Rough figures, taken from calculations and perturbed at random

Formula & System & Theory & Charge-state transition level (+2/+1) referenced to the VBM [eV] \\
\hline
ferroelectric orthorhombic hafnium(IV) oxide & N$_{O}$ center & approximate HSE06 & 2.25 \\